Surrogate-model predictions

Task: estimate the surrogate HSE06 result for substitutional Al on the Hf site immediately neighbouring Lu occupying one Hf site in monoclinic HfO2 (P21/c).
Answer: reaction energy gain for Al_Hf(0) + Lu_Hf(0) → Al_Hf–Lu_Hf(0) 1.52 eV

Task: estimate the surrogate HSE06 result for substitutional C on the Si site and one Co atom in place of a host C atom side by side in 4H-SiC (P63mc) (remark: shallow levels aren't counted).
Answer: E_C − ε(+2/+1) 2.5 eV

Q: What does ML-predicted HSE06 give for the Na_Zr substitutional defect with Sb occupying one Zr site as its nearest neighbour in monoclinic ZrO2 (remark: shallow levels aren't counted)?
A: The +1/0 level, VBM-referenced is 0.33 eV.